Within ML-r2SCAN+rVV10 with HSE06 band edges, WSi₂N₄ monolayer supported on Rh(110) (remark: this method failed a lab check) is found to have an n-type SBH of 0.72 eV. C incorporated on the O sublattice in hexagonal CuO₂Y [P6₃/mmc] (at the defect's most favorable μ limit) was studied in ML-r2SCAN with HSE06 band edges (remark: further charges may be stable), where its defect formation energy at mid-gap equals 7.59 eV. Within ML-r2SCAN+rVV10, As₅₄In₉Te₃₇ glass (remark: a learned potential made the glass) is found to have a per-atom formation energy of 0.04 eV atom⁻¹. Within ML-r²SCAN, orthorhombic Ca₆O₄₀Rb₆S₉Si₂ [P2₁2₁2₁] is found to have a CBM effective mass of 0.60 m_e.